These notes report only estimates from a machine-learned model of what the named methods would give, not calculations or measurements. Some random noise has been added.

System: the first-neighbour pair formed by the Be_Si substitutional defect and the Ta-on-Ge substitution in SiGe, ordered as zinc blende (the real alloy is random); functional: ML-estimated HSE06; pairing energy (isolated neutral defects minus neutral pair, positive if bound): about 1.40 eV.
Density functional theory with ML-estimated HSE06 puts the neutral-pair binding energy (positive when the pair is more stable than its separate neutral parts) for a vacancy on the C sublattice in the first coordination shell of a substitutional In atom in C (Fd-3m) at 8.85 eV.
The neutral binding energy (referenced to the two isolated neutral defects, positive if pairing is favoured) for a defect pair in GaP (F-43m) with the Pt interstitial next to interstitial Mo, according to ML-estimated HSE06, is 1.5 eV.
We report the ML-estimated HSE06 neutral complex binding energy for one Ru atom in an interstitial position next to Pt occupying one Ga site in zinc-blende GaAs as about 1.3 eV.
In the ML-estimated r2SCAN description of the W interstitial sitting between the ReSi film and the Si(111) surface (remark: an idealized interface), the interfacial segregation energy is -2.41 eV.
